Within an ML model of the study of a defect (r²SCAN, against HSE06's band edges), interstitial Cl in CdP2 (P43212) (remark: further charges may be stable) is found to have a defect formation energy at mid-gap under the most favorable growth conditions of 2.21 eV.
Within an ML model of the study of adsorption in HSE06+D4 (starting from r²SCAN's structures), a (112)-oriented orthorhombic Sc3GaB4 surface (Pmmm) is found to have an adsorption energy E_ads of OH calculated using HSE06 with the D4 dispersion correction of -2.45 eV.
Se-site As in orthorhombic Th2Se5 (Pbcn) was studied in ML-r²SCAN with HSE06 band edges (remark: further charges may be stable), where its acceptor level (0/−1) above Ev equals 0.00 eV.
Within ML-r²SCAN+rVV10, the (001) surface of HfTe (P4/nmm) is found to have a specific surface energy of 0.25 J/m^2.
tetragonal IrCu3Al4 (P4/mmm) was studied in ML-r²SCAN, quasi-harmonic to first order, where its r2SCAN-calculated average linear thermal expansivity at T = 300 K equals 13.5 ×10⁻⁶ K⁻¹.
amorphous Ta69N31 was studied in ML-r2SCAN meta-GGA (remark: a learned potential made the glass), where its gravimetric density equals 14.97 g/cm^3.
The (101) surface of LaAg2 (I4/mmm) was studied in ML-r²SCAN+rVV10, where its electron work function equals 3.64 eV.
monoclinic Li2MnV10P8O32 (P21/m) was studied in ML-r²SCAN+U, where its elastic shear modulus equals 57 GPa.
Within ML-r2SCAN meta-GGA, orthorhombic Rb3AsTeO3 (Pnma) is found to have an elastic shear modulus of 7.9 GPa.
Within ML-HSE06 hybrid DFT, triclinic CsAgBiCl6 (P-1) is found to have a predicted band-gap energy of 1.63 eV.
amorphous 71ZrO2–17.4La2O3–11.6Ta2O5 (mol%) was studied in ML-r²SCAN with HSE06's shift (remark: a learned potential made the glass; this method failed a lab check), where its predicted Tauc band gap equals 5.05 eV.
Mg8Ca7GeSn16As32 (C2/m) was studied in ML-r²SCANh, where its E_f equals -0.51 eV/atom.
Rb3Ac2PaW2S11 (P-1) was studied in ML-r²SCAN+rVV10, where its me* equals 6.1 m_0.
the interface of GaSb with In0.0625Al0.9375As0.125Sb0.875, pseudomorphic on InP(001) was studied in ML-HSE06+SOC (remark: this method failed a lab check), where its ΔEc (In0.0625Al0.9375As0.125Sb0.875 relative to GaSb) equals -0.06 eV.
P63/m Si3N4(10-10) on P63mc CdSe(10-10) was studied in ML-r²SCAN+rVV10 with HSE06 band edges, where its ΔEv (Si3N4 relative to CdSe) equals -1.05 eV.
Within ML-r²SCANh, Pb3Zn3RuO6(NO4)2 (P321) is found to have an electronic part of the relative permittivity (εel) of 3.98.